Estimates, from a fitted model

For each compound: ML-estimated energy gap [eV]; ML-estimated formation energy [eV atom⁻¹]; ML-estimated mean atomic volume [Å³]; ML-estimated volume modulus [gigapascals]
MgSi3As4Cl10O12: 4.83, -1.71, 20.3, 19
Bi0.5Sb1.5WO6: 2.61, -1.76, 14.02, 61
AlTaCl3: 2.39, -1.38, 24.3, 19
Zn0.22Cd0.88Ga1.8Ge0.1O4: 3.76, -2.00, 11.86, 160
K0.7Rb0.3B3P2S10: 3.42, -0.61, 22.4, 18
Ga2Gd8La2Sb2S21: 2.23, -1.86, 22.5, 69
MoPr3NaO8: 2.92, -3.08, 13.88, 110
SnCuCsS3: 1.64, -0.81, 26.7, 27
BaCaGa3.25Al0.75O8: 4.99, -2.77, 13.93, 90
Cd0.67Zn0.33S: 2.71, -0.85, 23.2, 65
MgNaK2Cl6: 6.66, -2.16, 25.4, 24
Ca0.01Sr2.99Ga2As4: 1.12, -0.97, 26.6, 48
scandium tribromide: 3.95, -1.99, 30.5, 15
BiZr3NaRb2Cl18: 3.65, -1.96, 29.4, 14
TmAgS2: 2.50, -1.52, 21.9, 65
NiWSe4 (P2/c): 0.41, -0.40, 19.65, 55
BiAg3S3 (P2_12_12_1): 1.56, -0.21, 22.1, 32
HgKSbSe3: 1.70, -0.56, 29.6, 20
Pb0.3Sn0.7Se: 0.28, -0.45, 27.5, 49
AlAs0.4Sb0.6: 1.65, -0.38, 26.2, 64
Pb2Te0.25Mo0.75O5 (C2/m): 3.58, -1.54, 16.50, 42
LaRbGeSe4: 2.48, -1.36, 30.7, 21
K0.5Cs1.5PtI6: 1.26, -0.89, 40.5, 13
MnZnS2: 3.35, -1.02, 20.6, 65